Task: estimate the ML-r²SCAN+rVV10 result for the LaScO<sub>3</sub> (010) (orthorhombic perovskite structure)/In (101) interface (remark: this method failed a lab check).
Answer: work of separation 1.19 J/m²

Task: estimate the ML-r²SCAN+rVV10 result for Ga(010) on WO3(−101) (monoclinic tungsten trioxide structure) (remark: this method failed a lab check).
Answer: work of separation 0.75 J/m²

Q: What does ML-r²SCAN+rVV10 give for Pb(111) on C(0001) (graphite structure) (remark: this method failed a lab check)?
A: The work of separation is 0.37 J/m².

Q: What does ML-r²SCAN+rVV10 give for the CdF<sub>2</sub> (110) (fluorite structure)/Cu (111) interface (remark: this method failed a lab check)?
A: The work of separation is 1.04 J/m².

Q: What does ML-r²SCAN+rVV10 give for the TiC (001) (rock salt structure)/CuZn (110) interface (remark: this method failed a lab check)?
A: The work of separation is 2.17 J/m².

Task: estimate the ML-r²SCAN+rVV10 result for the Ti-terminated Ti<sub>2</sub>GaC (0001) (211 MAX structure)/Au (001) interface (remark: this method failed a lab check).
Answer: work of separation 4.45 J/m²

Q: What does ML-r²SCAN+rVV10 give for the In<sub>2</sub>O<sub>3</sub> (0001) (corundum structure)/Al<sub>3</sub>Sc (111) interface (remark: this method failed a lab check)?
A: The work of separation is 1.70 J/m².

Q: What does ML-r²SCAN+rVV10 give for the VSi<sub>2</sub> (0001) (C40 structure)/Cu (001) interface (remark: this method failed a lab check)?
A: The work of separation is 3.35 J/m².

Task: estimate the ML-r²SCAN+rVV10 result for the NaTaO<sub>3</sub> (010) (orthorhombic perovskite structure)/CoAl (110) interface (remark: this method failed a lab check).
Answer: work of separation 0.63 J/m²

Task: estimate the ML-r²SCAN+rVV10 result for the TiB (210) (FeB structure)/TiN (001) interface (remark: this method failed a lab check).
Answer: work of separation 2.33 J/m²

Task: estimate the ML-r²SCAN+rVV10 result for the TaN (10−10) (tungsten carbide structure)/Pd (111) interface (remark: this method failed a lab check).
Answer: work of separation 2.52 J/m²

Q: What does ML-r²SCAN+rVV10 give for the CeO<sub>2</sub> (110) (fluorite structure)/Ag (111) interface (remark: this method failed a lab check)?
A: The work of separation is 0.86 J/m².

Task: estimate the ML-r²SCAN+rVV10 result for the IrO<sub>2</sub> (110) (rutile structure)/Os (0001) interface (remark: this method failed a lab check).
Answer: work of separation 2.78 J/m²

Task: estimate the ML-r²SCAN+rVV10 result for W(110) on AlF3(10−10) (rhombohedral trifluoride structure) (remark: this method failed a lab check).
Answer: work of separation 0.62 J/m²

Q: What does ML-r²SCAN+rVV10 give for the NbC (001) (rock salt structure)/Ba (110) interface (remark: this method failed a lab check)?
A: The work of separation is 1.33 J/m².

Q: What does ML-r²SCAN+rVV10 give for the KCl (001) (rock salt structure)/CuZn (110) interface (remark: this method failed a lab check)?
A: The work of separation is 0.29 J/m².